Task: estimate the ML-r2SCAN+rVV10 result for the TiO2 (110) (rutile structure)/CoAl (110) interface (remark: this method failed a lab check).
Answer: work of separation 1.4 J/m²